ML-HSE06+SOC gives In0.3125Al0.625Ga0.0625As0.625P0.375/In0.4375Al0.375Ga0.1875As on GaAs(001) (remark: this method failed a lab check) a valence-band offset (first layer minus the second layer) of -0.38 eV.
ML-HSE06+SOC predicts that In₀.₈₁₂₅Ga₀.₁₈₇₅As₀.₅P₀.₅/AlSb on a (001) In₀.₂₅Al₀.₇₅As substrate (remark: this method failed a lab check) has a valence-band offset (first layer minus the second layer) of -0.69 eV.
ML-HSE06+SOC predicts that Ge/Al₀.₁₈₇₅Ga₀.₈₁₂₅As₀.₇₅P₀.₂₅ on a (001) Zn₀.₆₈₇₅Cd₀.₃₁₂₅S substrate (remark: this method failed a lab check) has a valence-band offset (first layer minus the second layer) of 0.89 eV.
ML-HSE06+SOC gives In₀.₅₆₂₅Al₀.₁₈₇₅Ga₀.₂₅As/Al₀.₅Ga₀.₅As₀.₄₃₇₅Sb₀.₅₆₂₅ on a (001) GaP substrate (remark: this method failed a lab check) a valence-band offset (first layer minus the second layer) of -0.46 eV.
ML-HSE06+SOC predicts that Al₀.₃₁₂₅Ga₀.₆₈₇₅As₀.₉₃₇₅P₀.₀₆₂₅/Al₀.₈₁₂₅Ga₀.₁₈₇₅As₀.₂₅Sb₀.₇₅ on a (001) InP substrate (remark: this method failed a lab check) has a valence-band offset (first layer minus the second layer) of -0.33 eV.
ML-HSE06+SOC predicts that GaAs₁₋ₓSbₓ (x = 0.625)/In₀.₁₈₇₅Al₀.₈₁₂₅As₀.₆₂₅Sb₀.₃₇₅ on a (001) AlAs₀.₂₅Sb₀.₇₅ substrate (remark: this method failed a lab check) has a valence-band offset (first layer minus the second layer) of 0.50 eV.
ML-HSE06+SOC gives InₓAl₁₋ₓAs (x = 0.6875)/GaAs₀.₇₅P₀.₁₂₅Sb₀.₁₂₅ on a (001) AlP substrate (remark: this method failed a lab check) a valence-band offset (first layer minus the second layer) of -0.09 eV.
ML-HSE06+SOC predicts that Zn₀.₁₈₇₅Cd₀.₁₂₅Mg₀.₆₈₇₅Se/InAs₁₋ₓPₓ (x = 0.8125) on a (001) InP substrate (remark: this method failed a lab check) has a valence-band offset (first layer minus the second layer) of -1.12 eV.
ML-HSE06+SOC predicts that InₓAl₁₋ₓAs (x = 0.75)/In₀.₆₂₅Al₀.₃₁₂₅Ga₀.₀₆₂₅As₀.₈₁₂₅Sb₀.₁₈₇₅ on a (001) GaP₀.₁₈₇₅Sb₀.₈₁₂₅ substrate (remark: this method failed a lab check) has a valence-band offset (first layer minus the second layer) of -0.19 eV.
ML-HSE06+SOC predicts that AlAs₁₋ₓSbₓ (x = 0.5)/Al₀.₈₇₅Ga₀.₁₂₅As₀.₀₆₂₅Sb₀.₉₃₇₅ on a (001) InP substrate (remark: this method failed a lab check) has a valence-band offset (first layer minus the second layer) of -0.52 eV.
ML-HSE06+SOC gives In₀.₁₈₇₅Ga₀.₈₁₂₅As₀.₃₇₅Sb₀.₆₂₅/InP₁₋ₓSbₓ (x = 0.3125) on a (110) GaSb substrate (remark: this method failed a lab check) a valence-band offset (first layer minus the second layer) of 0.36 eV.
ML-HSE06+SOC gives AlAs/AlₓGa₁₋ₓP (x = 0.3125) on a (001) AlAs₀.₀₆₂₅P₀.₉₃₇₅ substrate (remark: this method failed a lab check) a valence-band offset (first layer minus the second layer) of 0.25 eV.
ML-HSE06+SOC gives MgS₁₋ₓSeₓ (x = 0.1875)/In₀.₄₃₇₅Ga₀.₅₆₂₅As₀.₃₁₂₅P₀.₆₈₇₅ on a (001) GaAs substrate (remark: this method failed a lab check) a valence-band offset (first layer minus the second layer) of -2.00 eV.
ML-HSE06+SOC gives InₓGa₁₋ₓP (x = 0.8125)/AlAs₁₋ₓPₓ (x = 0.3125) on a (001) GaSb substrate (remark: this method failed a lab check) a valence-band offset (first layer minus the second layer) of 0.04 eV.
ML-HSE06+SOC gives Al0.4375Ga0.5625As0.5Sb0.5/Zn0.6875Cd0.3125Se0.25Te0.75 on MgSe(110) (remark: this method failed a lab check) a valence-band offset (first layer minus the second layer) of 0.34 eV.
ML-HSE06+SOC gives InAs₁₋ₓSbₓ (x = 0.0625)/AlAs₁₋ₓSbₓ (x = 0.8125) on a (001) InAs substrate (remark: this method failed a lab check) a valence-band offset (first layer minus the second layer) of -0.04 eV.